Machine-learning estimates for materials that may not exist.

With ML-DFT (r2SCAN), we obtain for LaPtScO6 [P-31c] a C13 of 102 GPa.

Calculations on BeSiO3 [C2/c] with ML-DFT (r2SCAN) yield a polaron binding energy for electrons of 183 meV.

Calculations on NaLa2LuC2O8F2 [P-1] with ML-DFT (r2SCAN) yield a density of 5.51 g cm⁻³.

With ML-DFT (r2SCAN), we obtain for CaZr2N3 (1 1 1) [I4/m] an isotropic part of the surface stress tensor (positive for tension) of 0.75 N/m.

Calculations on Li2ThPd5 [I4/mmm] with ML-DFT (r2SCAN) yield an rms Fermi velocity ⟨v_F²⟩^(1/2) of 6.07 ×10⁵ m/s.

Calculations on Fe2NiSbAs5 [P21/c] with ML-DFT (r2SCAN) yield a Debye temperature from the mean phonon frequency of 358 K.

Calculations on Rb6Pm2Tl2CuBr16 [P-1] with ML-r2SCAN+U+rVV10 shifted to the HSE06 gap yield a zero-frequency electronic refractive index of 1.95.

Calculations on ZrW2N4 [C2/m] with ML-r2SCAN+rVV10 yield a net spin moment of 0.000 Bohr magnetons per atom.